* CaMg3Ni8 in R3m: ML-DFT (r2SCAN) plasma frequency 3.71 eV
* Gd4MnRu5 in P4/mmm: ML-DFT (r2SCAN) plasma frequency 4.90 eV
* Ti₃Mg₃PtFe₂ in R3̄m: ML-DFT (r2SCAN) plasma frequency 2.56 eV
* LaRuZn₁₁ in C2/m: ML-DFT (r2SCAN) plasma frequency 3.61 eV
* La4GaCoRh in P63mc: ML-DFT (r2SCAN) plasma frequency 2.19 eV
* LaCo₂Al₁₀ in Cmcm: ML-DFT (r2SCAN) plasma frequency 2.72 eV
* HfTa₂B₆ in P6/mmm: ML-DFT (r2SCAN) plasma frequency 7.85 eV
* pentavanadium octasulfide in F4̄3m: ML-r²SCAN+rVV10 plasma frequency 0.73 eV
* NiRu₃P₄ in Pm: ML-DFT (r2SCAN) plasma frequency 2.76 eV
* La₆SeBr₈ in R3̄: ML-r²SCAN+rVV10 plasma frequency 1.49 eV
* ScPtZnAl in F4̄3m: ML-DFT (r2SCAN) plasma frequency 4.39 eV
* PtSe₆Zn₁₀ in P3̄1m: ML-DFT (r2SCAN) plasma frequency 1.38 eV
* Sr₄Rh₃Si in Pmm2: ML-DFT (r2SCAN) plasma frequency 2.60 eV
* V₆WFe₅ in Immm: ML-DFT (r2SCAN) plasma frequency 3.98 eV
* La₃Y₃BeCu₄Rh₃ in I4/m: ML-DFT (r2SCAN) plasma frequency 2.80 eV
* Zr₄ZnCo₄Ni₃Ag₃Pd in F4̄3m: ML-r²SCAN, from the Fermi surface mean plasma frequency 2.61 eV
* CaReB4 in C2/m: ML-DFT (r2SCAN) plasma frequency 2.67 eV
* Y₇Sc₇Al₁₂Ir₅ in Amm2: ML-DFT (r2SCAN) plasma frequency 2.04 eV
* PdIr₃Se₈ in C2/m: ML-r²SCAN+rVV10 plasma frequency 3.52 eV
* Ba3Zn2Al9 in Immm: ML-DFT (r2SCAN) plasma frequency 3.51 eV
* ScAl3 in Pm-3m: ML-DFT (r2SCAN) plasma frequency 6.01 eV
* Sc₂N₅SnSi₂ in P4/mbm: ML-DFT (r2SCAN) plasma frequency 2.71 eV
* NbMoBN in Pm: ML-DFT (r2SCAN) plasma energy in r2SCAN 4.95 eV
* CeSbOSe₂ in P2₁/m: ML-DFT (r2SCAN) plasma frequency 1.10 eV
* CaSiPd4Ti2 in P-6m2: ML-DFT (r2SCAN) plasma frequency 3.39 eV
* Ni₅Rh₂Pt₅ in C2/m: ML-DFT (r2SCAN) plasma frequency 4.72 eV
* BaPt₂Sn₃ in P3̄m1: ML-DFT (r2SCAN) plasma frequency 4.15 eV
* GaNi₂ in P6̄: ML-DFT (r2SCAN) plasma frequency 3.79 eV
* Ba₁₂Bi₆HF₂ in I4/mmm: ML-r²SCAN+rVV10 plasma frequency 1.51 eV
* BaGaSb3 in Pmn21: ML-r²SCAN+rVV10 plasma frequency 1.75 eV
* Ni₅PdS₈ in F4̄3m: ML-DFT (r2SCAN) plasma frequency 2.87 eV
* Y₆PdBi₂ in P6̄2m: ML-DFT (r2SCAN) plasma frequency 2.08 eV